Machine-learning estimates, not calculations

| crystal | space group | case | theory | result |
|---|---|---|---|---|
| ZnS | F-43m | migration of interstitial Zr, zinc-blende, charge +1 | ML-estimated r2SCAN | diffusion barrier 1.32 eV |
| 4H-SiC | - | mobile interstitial Sn, q = +4 | ML-r2SCAN | diffusion barrier 3.5 eV |
| BAs | - | interstitial Cr atoms, q = +1, zinc-blende | ML-estimated r2SCAN | migration enthalpy 2.06 eV |
| Cu2O | Pn-3m | Al migration by the interstitial mechanism, cuprite, charge +3 | ML-HSE06 | migration barrier 0.74 eV |
| orthorhombic YF3 | - | Cu_i in the +2 charge state | ML-HSE06 | migration energy 1.46 eV |
| MgO | Fm-3m | Te_int, q = +2, rock-salt | estimated r2SCAN | migration barrier 1.47 eV |
| CdTe | F-43m | W hopping via vacancies, zinc-blende, on Cd's site, paired with a vacancy of Cd, charge +2 | ML-estimated HSE06 | migration barrier 1.94 eV |
| ZnO | - | In_Zn–V_Zn pair with charge -1, wurtzite | surrogate HSE06 | migration barrier 1.26 eV |